Estimates for ideal, clean interfaces

Task: estimate the surrogate r2SCAN+rVV10 result for a tetragonal In₂S₃(001)/rhombohedral perovskite PrAlO₃(011̄2) junction.
Answer: work per unit area to separate the interface into two free surfaces 1.14 J m⁻²

Task: estimate the surrogate r2SCAN+rVV10 result for a D03-ordered Fe₃Al(100)/hexagonal Sc₅Ge₃(0001) junction.
Answer: work per unit area to separate the interface into two free surfaces 3.03 J m⁻²

Task: estimate the surrogate r2SCAN+rVV10 result for a polar orthorhombic ZrO₂(100)/cubic PbSe(110) junction.
Answer: work per unit area to separate the interface into two free surfaces 0.55 J m⁻²

Q: What does surrogate r2SCAN+rVV10 give for Cu(111) deposited on Hf-terminated SrHfO₃(101) (orthorhombic perovskite structure) (remark: this method failed a lab check: a work of adhesion's change between two substrates)?
A: The reversible work per unit area to separate the interface into two free surfaces is 1.26 J m⁻².

Task: estimate the surrogate r2SCAN+rVV10 result for a cubic RbI(100)/cubic CaF₂(110) junction.
Answer: work per unit area to separate the interface into two free surfaces 0.26 J m⁻²

Q: What does surrogate r2SCAN+rVV10 give for Ta(110) deposited on Ni₂B(112) (CuAl2 structure) (remark: this method has passed no lab check, and failed one on pairs that react)?
A: The reversible work per unit area to separate the interface into two free surfaces is 5.06 J m⁻².

Task: estimate the surrogate r2SCAN+rVV10 result for Fm-3m Ir(111) on Fm-3m Li3Sb(100) (remark: this method failed a lab check: work of separation).
Answer: work per unit area to separate the interface into two free surfaces 2.34 J m⁻²

Q: What does surrogate r2SCAN+rVV10 give for Pnnm OsSb2(110) on P31c Si3N4(10-10)?
A: The work per unit area to separate the interface into two free surfaces is 1.34 J m⁻².

Q: What does surrogate r2SCAN+rVV10 give for a CsCl-type TbMg(100)/rhombohedral Zr₃O(101̄1) junction?
A: The work per unit area to separate the interface into two free surfaces is 2.63 J m⁻².

Q: What does surrogate r2SCAN+rVV10 give for a hcp Er(0001)/monoclinic GdNbO₄(010) junction (remark: this method failed a lab check: work of separation)?
A: The work per unit area to separate the interface into two free surfaces is 1.91 J m⁻².

Q: What does surrogate r2SCAN+rVV10 give for a layered LiNbO₂(0001)/orthorhombic LaYO₃(110) junction?
A: The work per unit area to separate the interface into two free surfaces is 1.36 J m⁻².

Q: What does surrogate r2SCAN+rVV10 give for a trigonal AgScSe₂(101̄0)/hexagonal MoSe₂(0001) junction?
A: The work per unit area to separate the interface into two free surfaces is 0.25 J m⁻².

Task: estimate the surrogate r2SCAN+rVV10 result for a B2 NdCd(111)/cubic LaMg(111) junction.
Answer: work per unit area to separate the interface into two free surfaces 2.23 J m⁻²

Task: estimate the surrogate r2SCAN+rVV10 result for a tetragonal Fe₂B(101)/trigonal NiTe₂(0001) junction.
Answer: work per unit area to separate the interface into two free surfaces 1.84 J m⁻²

Q: What does surrogate r2SCAN+rVV10 give for Rh(111) deposited on Ti-terminated Ti₂AlC(0001) (211 MAX structure) (remark: this method has passed no lab check, and failed one on pairs that react)?
A: The reversible work per unit area to separate the interface into two free surfaces is 6.13 J m⁻².

Q: What does surrogate r2SCAN+rVV10 give for a cubic NiMnSb(100)/cubic LaSe(100) junction?
A: The work per unit area to separate the interface into two free surfaces is 2.19 J m⁻².

Q: What does surrogate r2SCAN+rVV10 give for a monoclinic Ni₃Sn₄(001)/hexagonal Pt₂Si₃(101̄0) junction?
A: The work per unit area to separate the interface into two free surfaces is 1.95 J m⁻².

Q: What does surrogate r2SCAN+rVV10 give for a Td-TaIrTe₄(001)/rhombohedral Ni₃Se₂(011̄2) junction?
A: The work per unit area to separate the interface into two free surfaces is 0.29 J m⁻².

Task: estimate the surrogate r2SCAN+rVV10 result for Mg(0001) on B-ended YB2(0001) (aluminium diboride structure) (remark: this method has passed no lab check, and failed one on pairs that react).
Answer: reversible work per unit area to separate the interface into two free surfaces 4.22 J m⁻²

Task: estimate the surrogate r2SCAN+rVV10 result for a cubic Laves phase ZrW₂(111)/cubic Rb₂O(111) junction (remark: this method failed a lab check: work of separation).
Answer: work per unit area to separate the interface into two free surfaces 2.16 J m⁻²

Task: estimate the surrogate r2SCAN+rVV10 result for a tetragonal Mo₅Ge₃(110)/D8m W₅Si₃(110) junction.
Answer: work per unit area to separate the interface into two free surfaces 5.05 J m⁻²

Task: estimate the surrogate r2SCAN+rVV10 result for a H-phase Ti₂AlN(0001)/monoclinic Ba₂Bi₂O₅(100) junction (remark: this method failed a lab check: work of separation).
Answer: work per unit area to separate the interface into two free surfaces 2.69 J m⁻²

Task: estimate the surrogate r2SCAN+rVV10 result for an orthorhombic Sr₂Si(001)/cubic LiCl(100) junction.
Answer: work per unit area to separate the interface into two free surfaces 0.4 J m⁻²

Task: estimate the surrogate r2SCAN+rVV10 result for Pnma PtGe(011) on P63/mmc Ti3Al(10-10).
Answer: work per unit area to separate the interface into two free surfaces 3.18 J m⁻²